## Sn₉Li₂Rb₃ (space group P2/m, monoclinic)
ML-r²SCAN results
plasma frequency: 2.55 eV

## Ba(110)/La₂SiO₅(100) (X1 oxyorthosilicate type)
ML-r2SCAN+rVV10 results
remark: this method failed a lab check
work of separation: 0.92 J/m²

## Zn₁₆In₈Au₇Pb (space group I4̄, tetragonal), (110) face
ML-r²SCAN results
surface energy: 0.69 J/m²

## amorphous Ga38S36Te26
ML-r2SCAN+rVV10 results
remark: a learned potential made the glass
Young's modulus: 34.8 GPa

## tetragonal ZrSiSe(001) with an orthorhombic CrB(010) overlayer
ML-r2SCAN+rVV10 results
remark: this method failed a lab check
work of separation: 2.04 J/m²

## La3PtSn3 (space group Pmmn), (001) surface
ML-RPBE results
adsorption energy of H by RPBE: -0.07 eV

## GaInPa₂Ba₄O₁₂ (space group Fm3̄m, cubic)
ML-r²SCAN results
hole mass: 1.43 m_e

## Nb3Sn on AlN(0001)
ML-r²SCAN results
interface energy: 2.16 J/m²

## amorphous silicon phosphorus magnesium oxynitride (P/(Si+P+Mg) = 0.34, Mg/(Si+P+Mg) = 0.05, N/(N+O) = 0.5)
ML-r²SCAN results
remark: a learned potential made the glass
static dielectric constant: 6.51

## Ag₂Na₂TeSe (space group C2/m, monoclinic), Ce replacing Na
ML-HSE06 results
remark: further charges may be stable
transition level above valence band (0/-1): 1.30 eV

## LaY(BO3)2 (space group R-3)
ML-r²SCAN results
remark: without LO-TO splitting
highest zone-center phonon: 1242 cm⁻¹

## CaZr₀.₅Sn₀.₅O₃/K₀.₅Ag₀.₅TaO₃ heterojunction, pseudomorphic on KNbO₃(001)
an ML model of a dielectric-dependent hybrid+SOC results
remark: this method failed a lab check
electron barrier from the first layer into the second: -2.30 eV